Estimates for ideal, clean interfaces

Pnma dicobalt silicide (001) grown on P6₃/mmc cobalt (10-11)
functional: ML-predicted r2SCAN+rVV10
work of interfacial separation: 4.25 J/m2

Fd-3m PrMg₂ (100) grown on Fd-3m dititanium carbide (100)
functional: ML-predicted r2SCAN+rVV10
work of interfacial separation: 2.4 J/m2

Pm-3m VTc (111) grown on Fd-3m bismuth iridate (111)
functional: ML-predicted r2SCAN+rVV10
work of interfacial separation: 3.79 J/m2

Pa-3 CuS2(100) on F-43m NbFeSb(100)
functional: ML-predicted r2SCAN+rVV10
remark: this method failed a lab check: work of separation
work of interfacial separation: 2.58 J/m2

Pm-3n V3Sn(100) on P63/mmc BaAgSb(10-10)
functional: ML-predicted r2SCAN+rVV10
remark: this method failed a lab check: work of separation
work of interfacial separation: 1.45 J/m2

I4/mcm Mo5Ge3(110) on I4/mmm NbGa3(101)
functional: ML-predicted r2SCAN+rVV10
work of interfacial separation: 3.54 J/m2

Cmcm TiSi2(021) on P63/mmc YSF(10-10)
functional: ML-predicted r2SCAN+rVV10
remark: this method failed a lab check: work of separation
work of interfacial separation: 0.62 J/m2

I4/mcm Ta₂Ni (211) grown on Fm-3m calcium (100)
functional: ML-predicted r2SCAN+rVV10
work of interfacial separation: 2.23 J/m2

P6₃/mmc hafnium (0001) grown on P-31m lead metaantimonate (11-20)
functional: ML-predicted r2SCAN+rVV10
remark: this method failed a lab check: work of separation
work of interfacial separation: 5.31 J/m2

palladium monosilicide (111) with a barium (110) overlayer
functional: ML-predicted r2SCAN+rVV10
remark: this method has passed no lab check, and failed one on pairs that react
work of separation (WoS): 2.12 J/m2

I4₁md tantalum phosphide (103) grown on Im-3m tungsten (110)
functional: ML-predicted r2SCAN+rVV10
work of interfacial separation: 4.34 J/m2

P6₃mc zinc oxide (10-10) grown on Fm-3m barium selenide (100)
functional: ML-predicted r2SCAN+rVV10
work of interfacial separation: 0.9 J/m2

Cmc21 Al4CO4(010) on I41/amd ZrSiO4(110)
functional: ML-predicted r2SCAN+rVV10
work of interfacial separation: 1.36 J/m2

Cmcm YSi(001) on P6/mmm NbB2(0001)
functional: ML-predicted r2SCAN+rVV10
work of interfacial separation: 3.22 J/m2

beryllium oxide (11−20) with a platinum (001) overlayer
functional: ML-predicted r2SCAN+rVV10
remark: this method failed a lab check: a work of adhesion's change between two substrates
work of separation (WoS): 0.82 J/m2

Ni(001) on NaCl(110) (rock salt structure)
functional: ML-predicted r2SCAN+rVV10
remark: this method failed a lab check: a work of adhesion's change between two substrates
work of separation (WoS): 0.74 J/m2

P6₃/mmc niobium gallium carbide (0001) grown on Fd-3m HfMo₂ (110)
functional: ML-predicted r2SCAN+rVV10
work of interfacial separation: 4.73 J/m2

P63/mcm Nb5N6(10-10) on Pnma HfSi(210)
functional: ML-predicted r2SCAN+rVV10
work of interfacial separation: 3.31 J/m2

Pbcn Mo2C(010) on I41/amd GdVO4(110)
functional: ML-predicted r2SCAN+rVV10
remark: this method failed a lab check: work of separation
work of interfacial separation: 1.93 J/m2

P6₃/mmc manganese arsenide (10-10) grown on R-3m RbDyO₂ (10-14)
functional: ML-predicted r2SCAN+rVV10
remark: this method failed a lab check: work of separation
work of interfacial separation: 0.53 J/m2

Fm-3m potassium oxide (110) grown on Fm-3m calcium fluoride (110)
functional: ML-predicted r2SCAN+rVV10
work of interfacial separation: 0.89 J/m2

Fd-3m LaPt2(110) on Ama2 Sr2GeSe4(100)
functional: ML-predicted r2SCAN+rVV10
remark: this method failed a lab check: work of separation
work of interfacial separation: 1.54 J/m2

P6₃/mmc ruthenium (0001) grown on P2₁2₁2₁ KAs (001)
functional: ML-predicted r2SCAN+rVV10
remark: this method failed a lab check: work of separation
work of interfacial separation: 0.87 J/m2

P21/m HfTe3(001) on Pnma SrSnO3(001)
functional: ML-predicted r2SCAN+rVV10
remark: this method failed a lab check: work of separation
work of interfacial separation: 0.4 J/m2

barium fluoride (110) with an antimony (0001) overlayer
functional: ML-predicted r2SCAN+rVV10
remark: this method failed a lab check: a work of adhesion's change between two substrates
work of separation (WoS): 0.2 J/m2

Pm-3m Pd₃Sn (110) grown on P6/mmm titanium diboride (10-12)
functional: ML-predicted r2SCAN+rVV10
work of interfacial separation: 3.89 J/m2

Pm-3m YZn (111) grown on Fm-3m Co₂MnSi (111)
functional: ML-predicted r2SCAN+rVV10
work of interfacial separation: 3.68 J/m2

nickel disilicide (111) with an iridium (001) overlayer
functional: ML-predicted r2SCAN+rVV10
remark: this method has passed no lab check, and failed one on pairs that react
work of separation (WoS): 4.66 J/m2

Fm-3m PrH2(111) on R-3m Sb(0001)
functional: ML-predicted r2SCAN+rVV10
work of interfacial separation: 0.71 J/m2

Fm-3m Co2MnSn(110) on C2/c Ba2ZnO3(001)
functional: ML-predicted r2SCAN+rVV10
remark: this method failed a lab check: work of separation
work of interfacial separation: 1.31 J/m2

I-42d copper aluminum ditelluride (110) grown on Fm-3m rubidium telluride (110)
functional: ML-predicted r2SCAN+rVV10
work of interfacial separation: 0.51 J/m2

Cmcm CsCuO(110) on Fd-3m ZnGa2O4(111)
functional: ML-predicted r2SCAN+rVV10
work of interfacial separation: 1.7 J/m2